Every entry in this file is a machine-learned estimate of what the listed functional would return, not a calculated or measured result. Some random noise has been added.

In the case of the Pd(001)/CdF2(111) interface with S at a coverage of 1/2 ML (remark: not checked against measurements), the relaxed work of separation from ML-r²SCAN is about 0.36 J/m2.
With ML-r²SCAN+rVV10, the work of separation (relaxed, with the impurity staying on whichever surface gives the lower energy) for a layer of Ni(001) on a substrate of Y2SiO5(-111) with B at a coverage of 1/2 ML sandwiched between them (remark: this method failed a lab check: a work of adhesion's change between two substrates) is about 1.79 J/m2.
Result for a film of Fe(110) on Pt-ended PtCoO2(0001) with O impurities at 4.4e14 cm⁻² at the interface (remark: this method has passed no lab check, and failed one on pairs that react), ML-r²SCAN+rVV10 level, film-substrate work of separation (including relaxation, with the impurity remaining on the surface where it is more stable): about 4.15 J/m2.
The predicted work of separation for AlF3(11-20) coated with Sn(100), with Cl at an areal density of 5.8 nm^-2 at the boundary (remark: this method failed a lab check: a work of adhesion's change between two substrates), using ML-r²SCAN+rVV10, is 0.2 J/m2.
With the ML-r²SCAN functional, the relaxed interfacial work of separation for the Pt(111)/Ta3N5(110) stack with 9.8e14 N atoms per square centimetre between the layers (remark: not checked against measurements) works out to 0.4 J/m2.
ML-r²SCAN+rVV10 | AgMg(110)/LaScO3(100) with B at a coverage of 1/3 ML between film and substrate (remark: this method failed a lab check: a work of adhesion's change between two substrates) | relaxed work of adhesion | 1.5 J/m2
For Cu(111) on RhSi(001) with 12.6 S atoms per square nanometre between them (remark: not checked against measurements), we find the ML-r²SCAN relaxed interfacial work of separation to be about 1.0 J/m2.
According to ML-r²SCAN, the work of separation (relaxed separated slabs minus the joined interface, per unit area, with the impurity on its preferred side) for the CuAu(101)/YOF(0001) stack with C impurities at 7.3e14 cm⁻² between the layers (remark: not checked against measurements) equals about 0.05 J/m2.
This section concerns an overlayer of Pb(111) on Ta-ended Ta2AlC(0001) with O at an areal density of 8.2 nm^-2 at the buried interface (remark: not checked against measurements), whose relaxed separation work (lower of the values for leaving the impurity on the film or on the substrate) in ML-r²SCAN is 0.6 J/m2.
Applied to the Rh(111)-on-LaAlO3(10-14) interface carrying Si at an areal density of 9.9 nm^-2 (remark: not checked against measurements), ML-r²SCAN gives the work of adhesion (energy per area to part the interface into relaxed surfaces, leaving the impurity where the energy is lower) as about 1.5 J/m2.
Using ML-r²SCAN, we find that the interfacial work of separation (both surfaces relaxed, impurity retained by the one that binds it more strongly) for NiSi(111) coated with Pb(001), with Ti impurities at 1.4e15 cm⁻² at the boundary (remark: not checked against measurements) is 2.3 J/m2.
With exchange and correlation described by ML-r²SCAN+rVV10, the film-substrate work of separation (including relaxation, with the impurity remaining on the surface where it is more stable) for Os(0001) bonded to WO3(001) with B at 4.6 atoms per nm² in between (remark: this method failed a lab check: a work of adhesion's change between two substrates) is 1.4 J/m2.
The ML-r²SCAN result for the relaxed work of separation (cost per unit area of detaching the film, with the impurity on the more favourable face) of Sb(0001) on LaPO4(010) with H at 3.1 atoms per nm² where the two meet (remark: not checked against measurements) is 0.1 J/m2.
